These calculated values have been blurred a little, so none is exact

At the approximate DFT-r2SCAN level, migration of the Zn interstitial in α-quartz SiO2 (neutral charge state) shows a migration energy barrier along the [0 0 1] direction of 0.05 eV.
According to approximate DFT-HSE06, migration of the Zr interstitial in tetragonal SnO (2+ charge state) (remark: In r2SCAN a form with the displaced host atom further from the guest, or the host further rearranged, lies up to 0.6 eV below the lowest compact form; The lowest form's or the saddle's largest moves, in the smaller cell and then in HSE06, add up to over 0.8 Å, so HSE06's value is less sure) has an E_mig within the (0 0 1) plane of 2.21 eV.
At the approximate DFT-HSE06 level, migration of the Pd interstitial in monoclinic HfO2 (neutral charge state) shows an E_mig within the (1 0 0) plane of 3.24 eV.
According to approximate DFT-r2SCAN, N migration by the interstitial mechanism in Ir (Fm-3m) (fcc) has a ΔE_m for 3D migration of 2.36 eV.
At the approximate DFT-r2SCAN level, migration of the C interstitial in bixbyite Sc2O3 (2- charge state) shows a ΔE_m for 3D migration of 1.57 eV.
At the approximate DFT-r2SCAN level, migration of the vanadium interstitial in zinc-blende BAs (neutral charge state, unpaired electrons: 1) (remark: If the spin changes on the way, to 3 unpaired electrons, the barrier in r2SCAN could be as low as 2.75 eV; If the spin changes on the way, to 3 unpaired electrons, the barrier in HSE06 could be as low as 2.60 eV) shows a ΔE_m for 3D migration of 3.32 eV.
At the approximate DFT-r2SCAN level, migration of the Cr interstitial in orthorhombic Si2N2O (1+ charge state, unpaired electrons: 5) shows a migration energy barrier along the [0 0 1] direction of 0.06 eV.
According to approximate DFT-r2SCAN, migration of the Ag interstitial in rhombohedral LaAlO3 (1+ charge state) has a ΔE_m for 3D migration of 0.85 eV.